ML estimates for known or invented materials (not simulated directly)

Calculations on CaBe2P2 in P-3m1 with ML-r2SCAN yield an electronic contribution to the dielectric constant of 8.6.

Calculations on the (100) surface of KBa7Bi2SbTe3 in P21/m with an ML model of the study of adsorption in HSE06 (starting from r²SCAN+rVV10's structures) yield an E$_{ads}$(S) from HSE06 of -1.43 eV.

Calculations on the (120) surface of Zr15TiSi16 in Cm with an ML model of the study of adsorption in HSE06+D4 (starting from r²SCAN's structures) yield an energy of adsorption of nitrogen from D4-corrected HSE06 of -1.39 eV.

With an ML model of a learned potential, we obtain for a-Ga–Ge–Se (7 at.% Ga, 16 at.% Ge and 77 at.% Se) a specific mass of 4.10 g cm⁻³.

Calculations on N$_2$H$_8$FeSeO$_4$F$_3$ in P2$_1$/c, monoclinic with ML-r²SCAN+U+rVV10 yield a hole mass of 8.5 m_e.

With ML-r2SCAN, we obtain for the (01$\bar{1}$1) face of Ca$_2$Zn$_2$SnGe$_3$Ir$_2$ in P321, trigonal a specific surface energy of 0.97 J m-2.

With ML-r2SCAN, we obtain for the (001) surface of YBi12Mn6O14Se6 in P4mm a r2SCAN-calculated adsorption energy E$_{ads}$ for CO of -0.59 eV.

With ML-r2SCAN, we obtain for the (1 0 1) face of Ru$_3$TcCo$_9$Fe$_4$Ta$_3$ in Imm2, orthorhombic a work function Φ of 4.45 eV.

With ML-r2SCAN, we obtain for GaInHf$_4$C$_2$ in P3m1, trigonal a modulus of rigidity of 105 GPa.

Calculations on Au$_3$PtVLa$_2$Se$_9$ in P3, trigonal with ML-DD-RSH-CAM with spin-orbit coupling yield a predicted band-gap energy of 1.13 eV.

With ML-r²SCAN+rVV10 with HSE06 band edges, we obtain for a KZnF$_3$(100) (Pm$\bar{3}$m)/BAs(110) (F$\bar{4}$3m) heterostructure a hole barrier from KZnF$_3$ into BAs of -2.74 eV.

With ML-r2SCAN, we obtain for the (1 1 0) face of thorium titanate in C2/c, monoclinic (from the bulk band edges) a VBM depth below vacuum of 7.51 eV.

With ML-r²SCAN+rVV10 with HSE06 band edges, we obtain for I-42d MgGeP2(110) on P63/mmc MoS2(0001) a hole barrier from MgGeP$_2$ into MoS$_2$ of -0.06 eV.

With ML-r²SCAN with HSE06's shift, we obtain for amorphous titanium barium niobium oxide (Ba/(Ti+Ba+Nb) = 0.32, Nb/(Ti+Ba+Nb) = 0.1) (remark: a learned potential made the glass; this method failed a lab check) a predicted Tauc gap of 4.43 eV.

Calculations on a Si vacancy in Zn$_7$Si$_4$Ge$_3$As$_2$P$_{12}$ in Cm, monoclinic (at the allowed chemical potentials that minimize its formation energy) with ML-r²SCAN+rVV10 with HSE06 band edges (remark: further charges may be stable) yield a midgap formation energy of 1.78 eV.

With ML-HSE06, we obtain for WInBe$_{15}$S$_{17}$ in Amm2, orthorhombic an electronic contribution to the dielectric constant of 5.75.

Calculations on a GaAu gate on a-HfO$_2$ with ML-r2SCAN (remark: a learned potential made the glass) yield an unrelaxed W$_{sep}$ of 1.02 J m-2.

With ML-HSE06, we obtain for Y$_4$Te$_2$SeS$_4$ in C2/m, monoclinic a predicted band-gap energy of 2.25 eV.

Calculations on Ti2Mo2N3 in Cmmm with ML-PBEsol yield a predicted band-gap energy of 0.00 eV.

With ML-r²SCAN+rVV10, without spin-orbit coupling, averaged at 300 K, over all directions, we obtain for PuCeNa$_2$S$_4$ in C2/c, monoclinic an average hole effective mass of 11.9 m_e.

Calculations on amorphous Ge49As18Se33 with ML-r²SCAN+rVV10 (remark: a learned potential made the glass) yield a gravimetric density of 4.87 g cm⁻³.

With ML-r²SCAN+rVV10, we obtain for KHgAlCl6 in C2 a conduction-band effective mass of 0.92 m_e.

Calculations on the (0 0 1) face of Pt$_{10}$Ag$_3$Al$_2$Ca$_{10}$ in Amm2, orthorhombic with an ML model of the study of adsorption in HSE06+D4 (starting from r²SCAN's structures) yield an energy of adsorption of chlorine from D4-corrected HSE06 of -2.47 eV.

With ML-r²SCAN+rVV10 with HSE06 band edges, we obtain for a Rh dopant on a P site in silicon diphosphide in Pbam, orthorhombic (remark: further charges may be stable) a (+1/0) level relative to the valence band maximum of 0.36 eV.